Estimates for ideal, clean interfaces

* Im-3m Nb(110) on P63/mmc Co(10-11): surrogate r²SCAN+rVV10 W<sub>sep</sub> 4.68 J/m^2
* I4/m Nb5Se4(100) on I4/mcm Nb5Si3(100): surrogate r²SCAN+rVV10 W<sub>sep</sub> 1.98 J/m^2